Crystal, Symmetry, Theory, Imaginary part of the dielectric constant due to interband transitions at 5 eV
Ga3Ni2Sc3, P-62m, ML-DFT (r2SCAN), 8.04